Surrogate-model predictions

compound  method  work of separation (WoS) [J/m²]
P4/mmm PdHg(110) on Pm-3m LaPd3(100)  ML-r2SCAN+rVV10  2.77